Q: What does ML-HSE06 give for La1 Sc2 Se4 [Cmcm]?
A: The predicted band-gap energy is 0.00 eV.

Task: estimate the ML-HSE06 result for Mo1 O8 P2 Sr1 [P1̄].
Answer: predicted band-gap energy 2.03 eV

Q: What does ML-HSE06 give for C8 Hf1 Os1 Ru3 Ti3 [Pnma]?
A: The predicted band-gap energy is 0.00 eV.

Q: What does ML-HSE06 give for YB3O6 [P21/c]?
A: The predicted band-gap energy is 7.31 eV.